Estimates, from a fitted model

ML-estimated band gap [electron volts]
Na₂CuSbSn₃ (P2₁/c, #14) 0.62
Sr₂Sb₂Se₅ 1.22
LiScSe₂ 2.17
Ga₄C₃ 1.57
Sr₂PtCu₂(TeP)₂ 0.91
NaGaSiSe4 3.02
Ga₀.₇₃Sb₁.₂₇Se₀.₁₅ 0.68
K₂Si(AuSe₂)₂ 2.46
CuBi₀.₉₅In₀.₀₅Se₂ 0.73
SnS0.91I0.09 1.25
ZrSiSe₄ 1.63
Al₃TlAgAs₃Se₄ 1.64
Dy₂Ga₄O₉ 4.73
TbV₀.₇₅P₀.₂₅O₄ 3.54
Na₂SrGe₀.₉Si₀.₁S₄ (R3c, #161) 3.79
Sr2CuTe3 1.14
La₀.₈Pr₁.₂MnNiO₆ 1.40
Ba₃P₃ClS₀.₅O₉.₅ 5.95
Zn₀.₂₄₂₅Cu₁.₉₈Co₀.₇₂₇₅O₄ 0.98
BaAl4As4Se 1.79
Sr₀.₄Ba₀.₆S 3.90
SiAg₂Te₃ 0.88
In0.91Sn0.09Te 0.69
K₂NaI₆O 1.46